# Machine-learning estimates

KNb₀.₇₅Sb₀.₂₅O₃/BiLuO₃ heterostructure (substrate: BiYO₃(001)) by an ML model of a dielectric-dependent hybrid with spin–orbit coupling (remark: this method failed a lab check) → valence band discontinuity ΔE_v (positive if higher in KNb₀.₇₅Sb₀.₂₅O₃) -0.7 eV
Na₂Sr₄O₁₀(001) surface [Pm], from the bulk band edges by ML-r2SCAN meta-GGA → ionization potential 3.5 eV